Output of a DFT surrogate:

BaSm<sub>2</sub>O(01-18) surface (space group #166)
functional: ML-DFT (r2SCAN)
surface energy per unit area: 0.5 J m-2

Ca<sub>5</sub>ZnAl<sub>5</sub>(0001) surface (space group #187)
functional: ML-DFT (r2SCAN)
surface energy per unit area: 0.7 J m-2